Surrogate-model predictions

According to ML-predicted r2SCAN+rVV10, the rhombohedral YOF (0001)/hexagonal K3P (10-10) interface has an interface separation energy of 0.26 J/m2.

At the ML-predicted r2SCAN+rVV10 level, the rock-salt KF (100)/zinc-blende AlSb (110) interface shows an interface separation energy of 0.24 J/m2.

According to ML-predicted r2SCAN+rVV10, Pm-3m ZrIr3(110) on C2/m Hf2Te(001) has an interface separation energy of 3.33 J/m2.

At the ML-predicted r2SCAN+rVV10 level, the rhombohedral MoB2 (01-12)/orthorhombic Ru2Si (100) interface shows an interface separation energy of 4.82 J/m2.

According to ML-predicted r2SCAN+rVV10, the rhombohedral Y6WO12 (01-12)/cubic ZnS (110) interface has an interface separation energy of 1.06 J/m2.

According to ML-predicted r2SCAN+rVV10, the hexagonal WC (11-20)/hexagonal AlB2 (10-11) interface has an interface separation energy of 3.61 J/m2.

According to ML-predicted r2SCAN+rVV10, Pmc21 AlInN2(100) [wurtzite (11-20)] on Pnma GdScO3(001) has an interface separation energy of 2.75 J/m2.

According to ML-predicted r2SCAN+rVV10, the tetragonal WSi2 (101)/trigonal Ge2As2Te5 (0001) interface (remark: this method failed a lab check: work of separation) has an interface separation energy of 0.9 J/m2.

According to ML-predicted r2SCAN+rVV10, the B27-TiB (001)/cubic BaO (100) interface (remark: this method failed a lab check: work of separation) has an interface separation energy of 1.54 J/m2.

According to ML-predicted r2SCAN+rVV10, the C15 PrMg2 (100)/tetragonal YSi2 (001) interface has an interface separation energy of 2.41 J/m2.

At the ML-predicted r2SCAN+rVV10 level, the cubic Nb3Pt (110)/C15 PrMg2 (110) interface shows an interface separation energy of 3.44 J/m2.

At the ML-predicted r2SCAN+rVV10 level, P-62m TaN(10-10) on P-4m2 AlInP2(112) [zincblende (110)] (remark: this method failed a lab check: work of separation) shows an interface separation energy of 2.12 J/m2.

According to ML-predicted r2SCAN+rVV10, the marcasite-type NiSb2 (010)/cubic KMgF3 (100) interface (remark: this method failed a lab check: work of separation) has an interface separation energy of 0.23 J/m2.

According to ML-predicted r2SCAN+rVV10, the hexagonal Na3Sb (0001)/corundum-type Mg4Nb2O9 (0001) interface has an interface separation energy of 1.47 J/m2.

At the ML-predicted r2SCAN+rVV10 level, the tetragonal TiAl3 (112)/cubic Cu3NbS4 (110) interface (remark: this method failed a lab check: work of separation) shows an interface separation energy of 1.31 J/m2.

According to ML-predicted r2SCAN+rVV10, a TiN (001)/NbB (111) stack (remark: this method has passed no lab check, and failed one on pairs that react) has a work of interfacial separation per unit area of 2.48 J/m2.

According to ML-predicted r2SCAN+rVV10, the orthorhombic RuB2 (110)/WC-type MoP (0001) interface has an interface separation energy of 5.28 J/m2.

At the ML-predicted r2SCAN+rVV10 level, the cubic Rb2Se (110)/hexagonal InGaO3 (0001) interface shows an interface separation energy of 0.8 J/m2.

At the ML-predicted r2SCAN+rVV10 level, Cmcm Zr3AlN(001) on Fm-3m Pt(110) shows an interface separation energy of 5.5 J/m2.

According to ML-predicted r2SCAN+rVV10, P63mc MoN(10-10) on Fd-3m Ge(110) (remark: this method failed a lab check: work of separation) has an interface separation energy of 2.33 J/m2.

According to ML-predicted r2SCAN+rVV10, the β′-TaRu (101)/tetragonal YSi2 (001) interface has an interface separation energy of 3.51 J/m2.

At the ML-predicted r2SCAN+rVV10 level, the tetragonal SrWO4 (101)/orthorhombic Sr2Ta2O7 (010) interface shows an interface separation energy of 0.8 J/m2.

According to ML-predicted r2SCAN+rVV10, a Cu (001)/Ti2N (110) stack (remark: this method has passed no lab check, and failed one on pairs that react) has a work of interfacial separation per unit area of 3.28 J/m2.

According to ML-predicted r2SCAN+rVV10, P6/mmm AlB2(0001) on P4/nmm LaOF(101) (remark: this method failed a lab check: work of separation) has an interface separation energy of 1.22 J/m2.

At the ML-predicted r2SCAN+rVV10 level, I-4 Cu2ZnSnS4(001) on P-4m2 InGaP2(001) [zincblende (100)] shows an interface separation energy of 1.91 J/m2.

At the ML-predicted r2SCAN+rVV10 level, the cubic C (110)/orthorhombic ScAlN2 (110) [wurtzite (10-10)] interface shows an interface separation energy of 3.19 J/m2.

At the ML-predicted r2SCAN+rVV10 level, P-4m2 AlGaAs2(112) [zincblende (110)] on Pn-3m Ag2O(110) shows an interface separation energy of 1.56 J/m2.

According to ML-predicted r2SCAN+rVV10, P-3m1 Sb2Te(0001) on I41/amd Sn(110) has an interface separation energy of 0.55 J/m2.

According to ML-predicted r2SCAN+rVV10, the tetragonal LaOBr (001)/cubic Ag2O (100) interface has an interface separation energy of 0.66 J/m2.

At the ML-predicted r2SCAN+rVV10 level, the orthorhombic Si2N2O (110)/rhombohedral CdCN2 (01-12) interface shows an interface separation energy of 1.62 J/m2.

According to ML-predicted r2SCAN+rVV10, the hexagonal Nd (0001)/orthorhombic NiSi (001) interface has an interface separation energy of 3.2 J/m2.

According to ML-predicted r2SCAN+rVV10, the tetragonal Ir3Si (110)/orthorhombic SrCaGe (001) interface (remark: this method failed a lab check: work of separation) has an interface separation energy of 3.1 J/m2.